1. IrDyMg2 (space group #216): ML-r2SCAN elastic modulus 78 GPa
2. Ru3Al3As2P (space group #189): ML-r2SCAN+rVV10 elastic modulus 224 GPa